| Crystal | Symmetry | Functional | Debye temp. [K] |
|---|---|---|---|
| monoclinic Cl₆CsNb | P2₁/c | ML-r²SCAN+rVV10 | 164 |
| Ba7PbGa32O56 | C2 | ML-DFT (r2SCAN) | 387 |
| Pd3Rh2Al | Cmmm | ML-DFT (r2SCAN) | 359 |
| tetragonal Ag₂PaSi₂ | I4/mmm | ML-DFT (r2SCAN) | 323 |
| tetragonal Cu₂HfNbSb₄ | P4mm | ML-DFT (r2SCAN) | 289 |
| hexagonal Al₅Hf₂Ni₈Zn₃ | P6̄m2 | ML-DFT (r2SCAN) | 420 |
| trigonal AlLa₄O₉Y | P3̄c1 | ML-DFT (r2SCAN) | 416 |
| tetragonal CuMo₂Ti₂ | I4/mmm | ML-DFT (r2SCAN) | 426 |
| tetragonal NbRh₆V | P4/mmm | ML-DFT (r2SCAN) | 522 |
| rhombohedral As₂S₂Ta | R3̄m | ML-r²SCAN+rVV10 | 224 |
| monoclinic O₃Pb₂ | P2₁/c | ML-DFT (r2SCAN) | 260 |
| CsCa2AlPd3F16 | P1 | ML-DFT (r2SCAN) | 260 |
| cubic Ba₄F₆ScSi₃ | Im3̄m | ML-DFT (r2SCAN) | 321 |
| hexagonal Ca₃GaHf₆Pt₈Sc₄ | P6̄2m | ML-DFT (r2SCAN) | 215 |
| monoclinic La₄Ni₂Pt | C2/m | ML-DFT (r2SCAN) | 144 |
| hexagonal Au₁₃Ga₃Mg₁₂Tc₂Tl₁₀ | P6̄2m | ML-DFT (r2SCAN) | 172 |
| hexagonal MnP₂V | P6₃/mmc | ML-DFT (r2SCAN) | 582 |
| monoclinic AuCu₃Hf₃Pt₂ | P2/m | ML-DFT (r2SCAN) | 261 |
| tetragonal CoGaMnRu | I4mm | ML-DFT (r2SCAN) | 462 |
| orthorhombic Cu₂S₂SeSi | Imm2 | ML-DFT (r2SCAN) | 360 |
| tetragonal AlO₆Ta₂ | P4₂/mnm | ML-DFT (r2SCAN) | 599 |
| orthorhombic Se₇Sr₃Th | Imm2 | ML-r²SCAN+rVV10 | 230 |
| rhombohedral Ag₂AuCa₄Zn | R3̄m | ML-DFT (r2SCAN) | 210 |
| monoclinic C₂H₉MnNO₇P₂ | Cc | ML-r²SCAN+U | 479 |
| monoclinic AgScSe₄Sn₂ | P2/m | ML-r²SCAN+rVV10 | 239 |
| tetragonal Hf₄Mn₃Ru | I4/mmm | ML-DFT (r2SCAN) | 323 |
| rhombohedral Al₄CHf₅ | R3̄m | ML-DFT (r2SCAN) | 371 |
| tetragonal AlNi₅Sc₄ | P4/mmm | ML-DFT (r2SCAN) | 412 |
| TiNb2WSe3S4 | P-6m2 | ML-r²SCAN+rVV10 | 292 |
| La3ZnPt2AlNb2 | Amm2 | ML-DFT (r2SCAN) | 224 |
| tetragonal MgPt₈ | I4/mmm | ML-DFT (r2SCAN) | 287 |
| tetragonal In₃IrTi₄ | P4/mmm | ML-DFT (r2SCAN) | 348 |